Crystal	Space group	System	Method	Remark	Formation energy with Fermi level at valence band top (charge +1) [eV]
apatite-type Sr₅V₃O₁₂F	-	H interstitial (Hᵢ), in the growth that favours it most	ML-r2SCAN with HSE06 band edges	further charges may be stable	-2.28
LiCaYS₃	C2/m	substitutional F on the S site (F_S), in the growth that favours it most	ML-r2SCAN+rVV10 with HSE06 band edges	further charges may be stable	-1.53
Na₂S	Fm3̄m	substitutional F on the S site (F_S), in the growth that favours it most	ML-r2SCAN+rVV10 with HSE06 band edges	further charges may be stable	-1.57
TeS₂	R3̄m	substitutional Po on the Te site (Po_Te), in the growth that favours it most	ML-r2SCAN+rVV10 with HSE06 band edges	further charges may be stable	0.02
CaIn₂S₄	Cccm	substitutional Sn on the In site (Sn_In), in the growth that favours it most	ML-r2SCAN with HSE06 band edges	further charges may be stable	-1.38
Y₂WO₆	P2₁2₁2₁	W-on-Y antisite (W_Y), in the growth that favours it most	ML-r2SCAN with HSE06 band edges	further charges may be stable	-1.51
Si2ON2	Cmc21	S on N's site, in the growth that favours it most	ML-r2SCAN with HSE06 band edges	further charges may be stable	-0.74
ordered ZnS₀.₇₅Se₀.₂₅	P4̄3m	S-site vacancy (V_S), in the growth that favours it most	ML-r2SCAN+rVV10 with HSE06 band edges	further charges may be stable	0.91
Sb₂S₃	P1̄	substitutional Mg on the Sb site (Mg_Sb), in the growth that favours it most	ML-r2SCAN+rVV10 with HSE06 band edges	further charges may be stable	0.88
Ag₂BeGeS₄	Pc	substitutional Al on the Be site (Al_Be), in the growth that favours it most	ML-r2SCAN with HSE06 band edges	further charges may be stable	-0.93
ordered Hg₀.₅Zn₀.₅S	Pmn2₁	substitutional Nd on the Zn site (Nd_Zn), in the growth that favours it most	ML-r2SCAN with HSE06 band edges	further charges may be stable	0.22
Sc₄C₃	I4̄3d	substitutional N on the C site (N_C), in the growth that favours it most	ML-r2SCAN with HSE06 band edges	further charges may be stable	0.38